Neural-network predictions for real and hypothetical materials (not calculations):

| Crystal | Space group | Theory | Remark | Highest-frequency Γ mode without LO–TO splitting [1/cm] |
|---|---|---|---|---|
| orthorhombic Nb6BaO16 | Amm2 | ML-r2SCANh | without LO-TO splitting | 901 |
| tetragonal Mn4MgSrO16 | P-4m2 | ML-r2SCAN+U | without LO-TO splitting | 1074 |
| triclinic In10Ba5Te10S6O4 | P-1 | ML-r2SCAN+rVV10 | without LO-TO splitting | 596 |
| monoclinic ordered Sr1.5Ca0.5NCl | Cm | ML-DFT (r2SCAN) | without LO-TO splitting | 443 |